Estimates, from a fitted model

# ML-estimated fundamental gap [eV]; ML-estimated highest phonon frequency [wavenumbers]
P2/c Nd7O6Cl9 = 5.02 446
CaGeSn3S5 = 1.47 322
Mg3Ce2(SbO4)4 = 3.33 813
NaFe(CO3)2 = 2.60 1498
SrPbS3 = 1.48 360
SnRh2F8 = 2.35 605
ScCu(TaSe3)2 = 0.51 278
Tb6MgSi2Se13.8O0.2 = 2.07 436
Na5InH6S5O17 = 5.37 2055
Sr3GdB3O9 = 6.03 1264
LaAg2P2S7 = 2.61 568
Ca2.76Sr0.24N2 = 2.03 513
PtSSe = 0.85 325
Zr1.86Rb0.8Cu0.2S4 = 1.43 427
MnGa1.9In0.1S4 = 3.46 365
In0.9Ga0.1As = 0.48 237
In0.88Sb1.12Te3 = 0.36 160
NaInSe0.7S1.3 = 2.68 278
Sr3BaMnO6 (#167) = 2.05 594
CsDyTe4 (#125) = 0.94 185
Ga2Ag2GeSe6 = 1.96 297
AgHoSe2 = 1.80 188
NaIn(BrO3)4 = 4.82 880
CsHo2Cu3S5 (#63) = 2.17 332